Rough figures, taken from calculations and perturbed at random

[approximate HSE06] theta-Al2O3, Si on Al's site next to a vacancy of O: binding energy of the pair in charge state +1 = -0.34 eV
[approximate HSE06] monoclinic HfO2, Nb_Hf-V_Hf pair (remark: the host may rearrange around Nb_Hf–v_Hf(0); Nb_Hf–v_Hf can rearrange into a lower defect; the host may rearrange around v_Hf(0)): binding energy, neutral complex from neutral partners = 1.58 eV
[approximate HSE06] wurtzite ZnO, Al_Zn-Cl_O pair: binding energy for E_F pinned at the conduction band's bottom = -0.3 eV
[approximate HSE06] zircon, ZrSiO4, complex of yttrium at a zirconium site and yttrium replacing a zirconium atom: binding energy for Y_Zr(-1) + Y_Zr(-1) → Y_Zr–Y_Zr(-2) = -0.37 eV
[approximate HSE06] hexagonal GaN, B_Ga-Sc_Ga complex: binding energy for B_Ga(0) + Sc_Ga(0) → B_Ga–Sc_Ga(0) = 0.4 eV
[approximate HSE06] β-Si3N4, single H interstitial directly beside Ti substituting for Si (remark: some electrons of Ti_Si–H_i(-3) may be the host's own): binding energy for E_F pinned at the conduction band's bottom = -0.6 eV
[approximate HSE06] diamond-cubic Ge (Fd-3m), tin in place of one germanium atom beside a Si_Ge substitution: energy lowering upon pairing, Si_Ge(0) + Sn_Ge(0) → Si_Ge–Sn_Ge(0) = 0.09 eV
[approximate HSE06] orthorhombic Si2N2O, B on the Si site next to substitutional B on the Si sublattice: binding energy (Fermi level at the conduction band's bottom) = -0.71 eV
[approximate HSE06] zinc-blende ZnSe (F-43m), first-neighbour pair formed by the V_Se defect and Li occupying one Zn site: pair binding energy at total charge -1 = 0.04 eV
[approximate HSE06] InGaZnO4 (P2/m), complex of a Mg_Zn substitution and N on the O site, an ordered alloy (remark: Mg_Zn–N_O(+5) has rearranged away from the named sites; Mg_Zn–N_O(+5) may not be converged; N_O(+5) may not be converged): complex binding energy for total charge +5 = -1.01 eV
[approximate HSE06] bixbyite Y2O3, Ge on Y's site next to a vacancy of O: neutral binding energy = 2.32 eV
[approximate HSE06] hexagonal La2O3, oxygen vacancy beside zirconium replacing a lanthanum atom: complex binding energy, Zr_La(+1) + v_O(+2) → Zr_La–v_O(+3) = 0.63 eV